Machine-learning estimates, not calculations

| Crystal | Theory | Remark | Work of separation W$_{sep}$ [J m⁻²] |
|---|---|---|---|
| Fm-3m NiSi2(110) on I41md NbAs(103) | ML-estimated r²SCAN+rVV10 | - | 1.74 |
| cubic TbHg (110)/cubic Lu$_2$Sn$_2$O$_7$ (110) stack | ML-estimated r²SCAN+rVV10 | this method failed a lab check: work of separation | 2.7 |
| orthorhombic IrSi (101)/cubic AlSb (110) stack | ML-estimated r²SCAN+rVV10 | this method failed a lab check: work of separation | 1.73 |
| cubic KZnF$_3$ (100)/cubic InAs (100) stack | ML-estimated r²SCAN+rVV10 | - | 0.73 |
| hexagonal C (0001)/hexagonal YGa$_2$ (10-11) stack | ML-estimated r²SCAN+rVV10 | - | 0.34 |
| cubic AuZn (100)/cubic CuAu$_3$ (110) stack | ML-estimated r²SCAN+rVV10 | - | 2.65 |
| orthorhombic ZrGeTe$_4$ (010)/hexagonal MoS$_2$ (0001) stack | ML-estimated r²SCAN+rVV10 | - | 0.2 |
| cubic PdSb$_2$ (111)/cubic Be$_2$C (111) stack | ML-estimated r²SCAN+rVV10 | this method failed a lab check: work of separation | 1.25 |
| Pm-3m YAg(111) on F-43m AgI(111)B | ML-estimated r²SCAN+rVV10 | this method failed a lab check: work of separation | 1.83 |
| cubic PtSn$_2$ (111)/cubic Pt (110) stack | ML-estimated r²SCAN+rVV10 | - | 3.32 |
| hexagonal AuSn (0001)/hexagonal Y$_5$Ge$_3$ (0001) stack | ML-estimated r²SCAN+rVV10 | - | 3.05 |
| cubic TiW (100) [bcc (100)]/orthorhombic CrB$_4$ (100) stack | ML-estimated r²SCAN+rVV10 | - | 5.87 |
| Pt(111) on MoO3(100) (molybdite structure) | ML-estimated r²SCAN+rVV10 | this method failed a lab check: a work of adhesion's change between two substrates | 0.67 |
| cubic Ca (100)/hexagonal SrP (10-10) stack | ML-estimated r²SCAN+rVV10 | this method failed a lab check: work of separation | 1.15 |
| cubic Cu$_3$Au (110)/orthorhombic Co$_2$Si (100) stack | ML-estimated r²SCAN+rVV10 | - | 3.94 |
| tetragonal CdSiAs$_2$ (110)/tetragonal AgAuF$_4$ (110) stack | ML-estimated r²SCAN+rVV10 | - | 1.06 |
| Mg(0001) on LiTaO3(10−10) (lithium niobate structure) | ML-estimated r²SCAN+rVV10 | this method failed a lab check: a work of adhesion's change between two substrates | 1.16 |
| cubic KI (100)/orthorhombic Bi$_2$SiO$_5$ (100) stack | ML-estimated r²SCAN+rVV10 | - | 0.45 |
| Cu (001) on a TiSi$_2$ (010) (C49 structure) substrate | ML-estimated r²SCAN+rVV10 | this method has passed no lab check, and failed one on pairs that react | 3.14 |
| hexagonal Cr$_2$AlC (10-10)/tetragonal AgInS$_2$ (101) stack | ML-estimated r²SCAN+rVV10 | this method failed a lab check: work of separation | 1.4 |
| cubic TiRe (111)/cubic Rh (111) stack | ML-estimated r²SCAN+rVV10 | - | 5.13 |
| P-3m1 BaMg2Sb2(0001) on C2/c Ta2O5(100) | ML-estimated r²SCAN+rVV10 | - | 0.77 |
| hexagonal Ni$_3$N (10-11)/orthorhombic SiSe$_2$ (110) stack | ML-estimated r²SCAN+rVV10 | this method failed a lab check: work of separation | 1.31 |
| Pm-3n Nb3Au(111) on I4/mcm RbN3(100) | ML-estimated r²SCAN+rVV10 | this method failed a lab check: work of separation | 1.2 |